Rough figures, taken from calculations and perturbed at random.

Turning to P-6m2 InSe(0001) on P-3m1 SnSe2(0001), the approximate r2SCAN+rVV10 work of separation W_sep amounts to about 0.02 J/m^2.
Our approximate hybrid DFT (HSE06) estimate of the E_bind (neutral defects, energy released on pairing) for a V_O-H_i pair in rutile SnO2 (P42/mnm) (remark: the atom fills the vacancy) is about 0.6 eV.
The approximate hybrid DFT (HSE06) result for the E_bind (Fermi energy at mid-gap, energy released on pairing) of a Si_La-Zr_La pair in hexagonal La2O3 is 0.17 eV.
Applied to vacancy-mediated aluminum diffusion on the platinum sublattice in fcc Pt (Fm-3m), approximate DFT (r2SCAN) gives the energy of vacancy formation as 0.8 eV.
The value we adopt for the approximate DFT (r2SCAN) segregation energy at the most favorable site of tungsten containing dissolved silicon at 900 kelvin is about -2.2 eV.
The entry for the BiScO3–YLuO3 heterointerface grown on KTaO3(001) records the approximate dielectric-dependent hybrid with spin–orbit coupling valence band offset E_v(BiScO3) − E_v(YLuO3) as 0.34 eV.
For substitutional As on Si site 7 (5 Ti and 3 Si neighbors) in the film of the amorphous Ti0.50Si0.50/Si contact (sample 11), the n-SBH change at the approximate r2SCAN (Ansatz, on VASP's structure) level of theory is -0.12 eV.
Next is a vacancy of O next to a vacancy of O in HfZrO4 (Pc, an ordered alloy), where approximate hybrid DFT (HSE06) puts the metastable charge-state transition level (+3/+2) under the CBM at about 1.8 eV.
Method: approximate hybrid DFT (HSE06); property: energy of segregation to the interface from within In0.5Ga0.5As; structure: Sc substituting for Ga or In at the In0.5Ga0.5As/InP(001) interface (at a coverage of 1.43 × 10¹⁴ atoms cm⁻²); value: -0.19 eV.
For a system consisting of the Ge/Si0.25Ge0.75(001) heterojunction with O incorporated interstitially at the interface (at a coverage of 1.59 × 10¹⁴ atoms cm⁻²) (remark: the alloy is an ordered stand-in), the approximate hybrid DFT (HSE06) shift in band alignment of germanium with respect to Si0.25Ge0.75 is about -0.1 eV.
For the ΔE_seg (bulk Ge → interface) for Ge on (001)-oriented Si0.25Ge0.75 with Ga occupying Ge or Si lattice sites at the interface (at a coverage of 0.79 × 10¹⁴ atoms cm⁻²) (remark: the alloy is an ordered stand-in), the approximate DFT (r2SCAN) value is about 0.07 eV.
What does approximate DFT (r2SCAN) give for the substitutional impurity energy in the bulk of the silicon, referenced to the principal interfacial site of B in place of Ge or Si at the interface of Si0.75Ge0.25 on Si(110) (1.19×10¹⁴ per cm²) (remark: the alloy is an ordered stand-in)? about 0.19 eV.
Density functional theory with approximate HSE06 with spin–orbit coupling puts the valence band offset E_v(Si0.21875Ge0.78125) − E_v(Si) for the Si1−xGex (x = 0.78125)–Si heterointerface grown on Ge(001) at about 0.36 eV.
For a system consisting of R-3 Te4O9(0001) on P63/mmc BN(0001), the approximate r2SCAN+rVV10 with HSE06 band edges valence band offset E_v(Te4O9) − E_v(BN) is about -0.79 eV.
We report the approximate hybrid DFT (HSE06) partition energy in Si0.5Ge0.5 relative to Si for interstitial sodium at the interface of Si0.5Ge0.5 grown on (111)-oriented silicon (at a coverage of 1.95 × 10¹⁴ atoms cm⁻²) (remark: the alloy is an ordered stand-in) as about -0.28 eV.
For reference, the approximate hybrid DFT (HSE06) 3D migration barrier for S migration by the vacancy mechanism in SrTiO3 (I4/mcm, tetragonal, on O's site, paired with a vacancy of O, charge +2) is about 0.91 eV.
For vacancy-mediated molybdenum diffusion on the tungsten sublattice in bcc W (Im-3m), the vacancy–solute binding energy (positive values indicate attraction) expected from approximate DFT (r2SCAN) is about -0.07 eV.
